Estimates, from a fitted model

For each compound: ML-estimated volume per atom [Å³]; ML-estimated highest phonon frequency [cm⁻¹]
FeMo2H4PbO8 10.8 1900
AgBiO2 17.5 580
BaCaZnSb2 31 210
MgMnZnNiZr3.92Ti0.08O12 11.4 740
K3PCl3O9F3 16.7 1100
In2Fe 18.8 210
P11H8S5 18.5 2100
ordered Zn0.5Hg0.5S2C2As2 22 1300
NbInRu2 15.7 240
TaH5C3NBr5 18.9 3000
LaAl10Os2 17.2 420
SrYbSn3 30 170
Pr2Ge2S7 [P21/c, monoclinic] 24 430
CeSiAu 22 300
Ba4AlN3O 21 760
Li3GaB4O9 [P21/m] 9.5 1500